Machine-learning estimates, not calculations

- Pm-3m AuZn(110)/I4/mmm La2BiO2(101) interface: ML-estimated r2SCAN+rVV10 separation work 1.3 J m⁻²
- Pm-3m Ti3AlN(110)/P4/mmm iron platinum (100) interface: ML-estimated r2SCAN+rVV10 separation work 5.3 J m⁻²
- F-43m gallium arsenide (111)B/F-43m zinc selenide (111)B interface: ML-estimated r2SCAN+rVV10 separation work 1.1 J m⁻²
- Pnma nickel germanide (011)/P-3m1 SrMg2Bi2(0001) interface: ML-estimated r2SCAN+rVV10 (remark: this method failed a lab check: work of separation) separation work 1.1 J m⁻²
- Pm-3m ZrIr3(100)/I-4 zinc indium selenide (100) interface: ML-estimated r2SCAN+rVV10 (remark: this method failed a lab check: work of separation) separation work 2.7 J m⁻²
- P6_3/mmc beryllium(10-10)/Fm-3m rubidium hexachloroplatinate (100) interface: ML-estimated r2SCAN+rVV10 (remark: this method failed a lab check: work of separation) separation work 0.4 J m⁻²
- P4/mmm NbIr(100)/P-3m1 CaO2H2(0001) interface: ML-estimated r2SCAN+rVV10 (remark: this method failed a lab check: work of separation) separation work 1.4 J m⁻²
- Pm-3m YbIn(110)/P6_3/mmc potassium bismuthide (0001) interface: ML-estimated r2SCAN+rVV10 (remark: this method failed a lab check: work of separation) separation work 0.7 J m⁻²